Estimates for ideal, clean interfaces

{"formula": "rutile IrO2(101) grown on orthorhombic Pd3S(111)", "xc": "ML-predicted r2SCAN+rVV10", "work of interfacial separation [J m-2]": 2.1}
{"formula": "rhombohedral BaNiF6(10-10) grown on ferroelectric orthorhombic ZrO2(100)", "xc": "ML-predicted r2SCAN+rVV10", "work of interfacial separation [J m-2]": 0.7}
{"formula": "P63/mmc Mo2GaC(0001) on Fm-3m Na2O(110)", "xc": "ML-predicted r2SCAN+rVV10", "remark": "this method failed a lab check: work of separation", "work of interfacial separation [J m-2]": 1.8}
{"formula": "rhombohedral BiAlO3(11-20) grown on cubic C(110)", "xc": "ML-predicted r2SCAN+rVV10", "work of interfacial separation [J m-2]": 2.2}
{"formula": "cubic Fe4N(100) grown on hexagonal Ti2GaC(0001)", "xc": "ML-predicted r2SCAN+rVV10", "work of interfacial separation [J m-2]": 4.8}
{"formula": "P6/mmm YCu5(10-10) on P4/mmm BaNb7O9(001)", "xc": "ML-predicted r2SCAN+rVV10", "work of interfacial separation [J m-2]": 2}
{"formula": "1T-PdTe2(0001) grown on cubic VH2(111)", "xc": "ML-predicted r2SCAN+rVV10", "work of interfacial separation [J m-2]": 1}
{"formula": "Im-3m Ta(100) on Pnma LaInO3(100)", "xc": "ML-predicted r2SCAN+rVV10", "remark": "this method failed a lab check: work of separation", "work of interfacial separation [J m-2]": 3.2}
{"formula": "cubic CoSi2(110) grown on orthorhombic In4Te3(010)", "xc": "ML-predicted r2SCAN+rVV10", "remark": "this method failed a lab check: work of separation", "work of interfacial separation [J m-2]": 1}
{"formula": "Pm-3m ZrIr3(100) on Fm-3m Xe(100)", "xc": "ML-predicted r2SCAN+rVV10", "remark": "this method failed a lab check: work of separation", "work of interfacial separation [J m-2]": 0.3}
{"formula": "cubic AuZn(100) grown on hexagonal Ho(0001)", "xc": "ML-predicted r2SCAN+rVV10", "work of interfacial separation [J m-2]": 3.3}
{"formula": "hexagonal CaAgP(10-10) grown on hexagonal CdSe(10-10)", "xc": "ML-predicted r2SCAN+rVV10", "work of interfacial separation [J m-2]": 1.4}
{"formula": "Pnma Cs2S(001) on Cmc21 Bi2SiO5(100)", "xc": "ML-predicted r2SCAN+rVV10", "work of interfacial separation [J m-2]": 0.9}
{"formula": "rhombohedral Ca2AsI(0001) grown on cubic CeO2(111)", "xc": "ML-predicted r2SCAN+rVV10", "work of interfacial separation [J m-2]": 0.2}
{"formula": "P63/mmc Ta2AlC(0001) on P-3m1 CaI2(0001)", "xc": "ML-predicted r2SCAN+rVV10", "remark": "this method failed a lab check: work of separation", "work of interfacial separation [J m-2]": 0.4}
{"formula": "trigonal Ti2O(0001) grown on trigonal SiTe2(10-10)", "xc": "ML-predicted r2SCAN+rVV10", "work of interfacial separation [J m-2]": 3}